Surrogate-model predictions

* HfO2 (space group Pca21), La on the Hf sublattice and interstitial Co side by side: estimated HSE06 binding energy associated with La_Hf(-1) + Co_i(0) → La_Hf–Co_i(-1) 0.36 eV
* 4H-SiC (space group P63mc), Cl atom occupying a C site next to a Mn atom at an interstitial site: ML-predicted HSE06 binding energy of the +2 complex 1.19 eV
* Si-I, Ni_i defect immediately neighbouring Ag substituting for Si: surrogate HSE06 binding energy of the -1 complex 0.9 eV